Machine-learning estimates, not calculations

crystal, theory, remark, work of separation [J/m²]
SrHg(110)/ruthenium diarsenide (010) interface, surrogate r2SCAN+rVV10, this method failed a lab check: work of separation, 1.68
Pt₂B(0001)/bismuth oxytelluride (101) interface, surrogate r2SCAN+rVV10, this method failed a lab check: work of separation, 1.61
PdCoO₂(0001)/Ge₂ON₂(100) interface, surrogate r2SCAN+rVV10, this method failed a lab check: work of separation, 3.15
AlB2-type yttrium disilicide (112̄0)/sodium sulfide (111) interface, surrogate r2SCAN+rVV10, this method failed a lab check: work of separation, 0.45
zirconium trialuminide (001)/titanium disilicide (111) (Fddd) interface, surrogate r2SCAN+rVV10, -, 2.39
ZrPtGe(001)/Pt₂Si₃(0001) interface, surrogate r2SCAN+rVV10, -, 3.3
PtTe(0001)/hexagonal cadmium sulfide (101̄0) interface, surrogate r2SCAN+rVV10, this method failed a lab check: work of separation, 0.49
P63/mmc Ta2AlC(0001) on C2/c CaAl4O7(100), surrogate r2SCAN+rVV10, this method failed a lab check: work of separation, 2.08
zirconium monosulfide (001)/platinum digermanide (010) interface, surrogate r2SCAN+rVV10, -, 1.25
ruthenium(0001)/CaCd₂As₂(0001) interface, surrogate r2SCAN+rVV10, this method failed a lab check: work of separation, 1.96
AlTi₄N₃(0001)/titanium monoboride (101) interface, surrogate r2SCAN+rVV10, -, 4.59
P42/mnm GeO2(100) on R-3m B6P(10-11), surrogate r2SCAN+rVV10, -, 3.21
F-43m BN(110) on R-3 Ba2BiSbO6(11-20), surrogate r2SCAN+rVV10, -, 1.6
tin(110)/LaAsTe(101) interface, surrogate r2SCAN+rVV10, this method failed a lab check: work of separation, 0.87
calcium fluoride (111)/boron arsenide (111)B interface, surrogate r2SCAN+rVV10, -, 0.87
P4/nmm TaMoN(001) on P4/nmm PrOI(001), surrogate r2SCAN+rVV10, this method failed a lab check: work of separation, 0.36